Rough figures, taken from calculations and perturbed at random

approximate HSE06 predicts that interstitial Sn diffusion in rhombohedral lithium tantalate (net charge +4) (remark: In r2SCAN the search met a form with two or more host atoms on other elements' sites, 2.0 eV under the path's top) has an Em (3D) of 4.07 eV.

approximate HSE06 predicts that the (O_{C}–Sc_{Si}) defect complex in 4H-silicon carbide [P63mc] has an association energy ((O_{C}–Sc_{Si})[0] from O_{C}[+] + Sc_{Si}[-], energy released on pairing) of 2.36 eV.

approximate HSE06 gives the (Va_{O}–Va_{O}) defect complex in α-tin monoxide [P4/nmm] an association energy (neutral pair from neutral constituents, energy released on pairing) of 0.56 eV.

approximate HSE06 gives Sc on Al's site next to interstitial N in wurtzite AlN [P63mc] an association energy ((Sc_{Al}–N_{i})[-] from Sc_{Al}[0] + N_{i}[-], energy released on pairing) of 0.59 eV.

approximate HSE06 gives the (Hf_{Zr}–Va_{O}) defect complex in monoclinic zirconia [P21/c] an association energy (neutral pair from neutral constituents, energy released on pairing) of 0.28 eV.

approximate HSE06 gives Ti on Hf's site next to interstitial H in HfZrO4 [Pc] (an ordered alloy) a (2-/3-) triple acceptor level above the valence band of 4.81 eV.

approximate HSE06 gives Ni migration by the interstitial mechanism in ZrSiO4 [I41/amd] (zircon-type, charge +2, unpaired electrons: 2) a migration energy (Em) parallel to [0 0 1] of 0.94 eV.

approximate HSE06 gives the (Lu_{Hf}–Si_{Hf}) defect complex in monoclinic hafnium oxide [P21/c] (remark: the host may rearrange around Lu_Hf–Si_Hf(+1)) a (+/0) donor level above the valence band of 0.33 eV.